A fitted model's guesses for materials that may not exist (not first-principles results):

1. tetragonal Th₈Fe₁₂Sb₉Te₃Ru₄ (I4̄m2): ML-HSE06 predicted bandgap energy 0.00 eV
2. orthorhombic strontium calcium manganese telluride SrCaMnTe₃ (Cmcm): ML-r2SCAN+rVV10 and PBEsol+U ε(0) 12.8
3. orthorhombic scandium copper nitride Sc₂CuN (Cmcm): ML-r2SCAN ΔH_f -1.15 eV atom⁻¹
4. RbMnZrF7 (Cmcm): ML-HSE06 predicted bandgap energy 5.88 eV
5. BaSr3Ga6Pd3Au (C2/m): ML-r2SCAN plasma energy ħω_p (r2SCAN) 3.58 eV
6. orthorhombic Na₂SiAs₂ (Ibam), (010) surface, from the bulk band edges: ML-HSE06 ionization potential (IP) 3.76 eV
7. amorphous Co₀.₆₈B₀.₁₈Ta₀.₁₄ alloy: ML-r2SCAN (remark: a learned potential made the glass; the modulus is about 15% above a fully relaxed glass's) E-modulus 189 GPa
8. monoclinic Zn₂TeO₄ (C2/c), antisite Te on the Zn sublattice: ML-r2SCAN with HSE06 band edges (remark: further charges may be stable) (+1/0) level relative to the valence band maximum 2.13 eV